Surrogate-model predictions

Crystal & Theory & Ideal work of separation [J m⁻²] \\
\hline
NiTe2(0001) (P-3m1)/WC(10-11) (P-6m2) interface & estimated r2SCAN+rVV10 & 2.03 \\